Machine-learning estimates, not calculations

{"formula": "monoclinic HfO2", "sg": "P21/c", "case": "Mg on Hf's site next to interstitial Be", "xc": "estimated HSE06", "binding energy of the complex (positive means attraction) for (Mg_Hf–Be_i)•• formed from Mg_Hf× + Be_i•• [eV]": 0.6}
{"formula": "wurtzite zinc oxide", "sg": "P63mc", "case": "Te_O–K_i complex", "xc": "ML-HSE06", "binding energy of the complex (positive means attraction) for neutral pair from neutral constituents [eV]": 0.21}
{"formula": "cubic indium oxide", "case": "As_In–Ca_In complex", "xc": "ML-estimated HSE06", "binding energy of the complex (positive means attraction) for (As_In–Ca_In)•• formed from As_In•• + Ca_In× [eV]": 0.72}
{"formula": "diamond cubic silicon", "case": "Ge_Si–P_Si complex", "xc": "estimated HSE06", "binding energy of the complex (positive means attraction) for neutral pair from neutral constituents [eV]": -0.01}
{"formula": "4H-silicon carbide", "case": "defect pair of Sn on the Si site and vanadium on the Si site", "xc": "ML-predicted HSE06", "binding energy of the complex (positive means attraction) for (Sn_Si–vanadium_Si)× formed from Sn_Si× + vanadium_Si× [eV]": 0.09}
{"formula": "wurtzite GaN", "sg": "P63mc", "case": "interstitial Be next to interstitial N", "xc": "ML-HSE06", "binding energy of the complex (positive means attraction) for neutral pair from neutral constituents [eV]": 3.25}
{"formula": "c-boron nitride", "case": "V_N–Cu_i complex", "xc": "ML-predicted HSE06", "binding energy of the complex (positive means attraction) for (V_N–Cu_i)•• formed from V_N• + Cu_i• [eV]": 1.43}
{"formula": "zinc-blende cadmium telluride", "case": "Cl_Te–K_Cd complex", "xc": "surrogate HSE06", "binding energy of the complex (positive means attraction) for Fermi energy at the valence band edge [eV]": 0.94}